Calculated results with some random noise added

According to approximate HSE, the vacancy-aluminum pair (V_Y–Al_Y) in cubic yttrium sesquioxide has an E_b (isolated defects minus complex) for Al_Y⁰ + V_Y³⁻ ⇌ (Al_Y–V_Y)³⁻ of 0.09 eV. According to approximate HSE, the gallium-gallium pair (Ga_Zn–Ga_Zn) in wurtzite zinc monoxide in #186 has an E_b (isolated defects minus complex) for neutral pair from neutral constituents of -0.2 eV. According to approximate HSE, the hydrogen-vacancy pair (Hᵢ–V_Se) in 2H-tungsten(IV) selenide has an E_b (isolated defects minus complex) for V_Se⁰ + Hᵢ⁺ ⇌ (V_Se–Hᵢ)⁺ of 0.83 eV. According to approximate HSE, the nitrogen-bismuth pair (Nᵢ–Bi_Si) in diamond cubic elemental silicon has an E_b (isolated defects minus complex) for neutral pair from neutral constituents of 1.64 eV.